Machine-learning estimates, not calculations

Pd(111) on Sn-ended SrSnO3(010) (orthorhombic perovskite structure) / estimated r²SCAN+rVV10 (remark: this method failed a lab check: a work of adhesion's change between two substrates) / work of separation: 1.8 J/m²
Al(001) on TiSi-ended Ti5Si3(0001) (Mn5Si3 structure) / estimated r²SCAN+rVV10 (remark: this method has passed no lab check, and failed one on pairs that react) / work of separation: 2.42 J/m²
P63/mmc samarium(0001) on I4/mcm pentavanadium trisilicide (110) / estimated r²SCAN+rVV10 / work of separation: 3.32 J/m²
Pm-3n trivanadium silicide (100) on P63/mmc carbon(0001) / estimated r²SCAN+rVV10 / work of separation: 0.99 J/m²
chromium(110)/zinc metatitanate (10−14) (ilmenite structure) interface / estimated r²SCAN+rVV10 (remark: this method failed a lab check: a work of adhesion's change between two substrates) / work of separation: 2.25 J/m²
Pna21 MgSiN2(010) on Pnma GdScO3(110) / estimated r²SCAN+rVV10 / work of separation: 2.37 J/m²
Im-3m sodium(110) on Fd-3m carbon(100) / estimated r²SCAN+rVV10 (remark: this method failed a lab check: work of separation) / work of separation: 1.48 J/m²
Pm-3m NbRh3(110) on Pnma praseodymium scandate (100) / estimated r²SCAN+rVV10 (remark: this method failed a lab check: work of separation) / work of separation: 2.37 J/m²
Cmcm YGe(010) on Fm-3m CeO2(111) / estimated r²SCAN+rVV10 (remark: this method failed a lab check: work of separation) / work of separation: 2.07 J/m²
bismuth(0001)/sodium fluoride (110) (rock salt structure) interface / estimated r²SCAN+rVV10 (remark: this method failed a lab check: a work of adhesion's change between two substrates) / work of separation: 0.21 J/m²
rhodium(111)/Zr-terminated zirconium tin carbide (0001) (211 MAX structure) interface / estimated r²SCAN+rVV10 (remark: this method has passed no lab check, and failed one on pairs that react) / work of separation: 5.44 J/m²
Fm-3m gold(111) on P4/nmm indium bismuthide (001) / estimated r²SCAN+rVV10 / work of separation: 0.98 J/m²
P4/mmm iron platinum (101) on Fm-3m tantalum carbide (100) / estimated r²SCAN+rVV10 / work of separation: 2.34 J/m²
Fm-3m holmium monotelluride (100) on Cmcm chromium monoboride (010) / estimated r²SCAN+rVV10 / work of separation: 2.4 J/m²
P6/mmm NdGa2(10-11) on P63mc zinc oxide (11-20) / estimated r²SCAN+rVV10 (remark: this method failed a lab check: work of separation) / work of separation: 1.85 J/m²
Fm-3m iridium(111) on Fm-3m rubidium hexachlorostannate (111) / estimated r²SCAN+rVV10 (remark: this method failed a lab check: work of separation) / work of separation: 0.47 J/m²
silver(001)/dinickel boride (101) (CuAl2 structure) interface / estimated r²SCAN+rVV10 (remark: this method has passed no lab check, and failed one on pairs that react) / work of separation: 2.69 J/m²
Cmcm YGe3(010) on C2/m Pt3Si(11-1) / estimated r²SCAN+rVV10 / work of separation: 3.17 J/m²
P63/mmc V2AlC(0001) on Pm-3m ThRh3(111) / estimated r²SCAN+rVV10 / work of separation: 5.04 J/m²
F-43m NbRuSb(110) on F-43m indium arsenide (110) / estimated r²SCAN+rVV10 / work of separation: 2.09 J/m²
Fd-3m TiW(100) [bcc (100)] on Fm-3m cobalt disilicide (111) / estimated r²SCAN+rVV10 / work of separation: 4.31 J/m²
Pm-3m ruthenium aluminide (100) on P21/m molybdenum ditelluride (001) / estimated r²SCAN+rVV10 / work of separation: 2.26 J/m²
P42/mnm CoGa3(111) on F-43m gallium antimonide (111)A / estimated r²SCAN+rVV10 (remark: this method failed a lab check: work of separation) / work of separation: 1.47 J/m²
Fm-3m potassium sulfide (111) on P4/nmm tin monoxide (001) / estimated r²SCAN+rVV10 / work of separation: 0.18 J/m²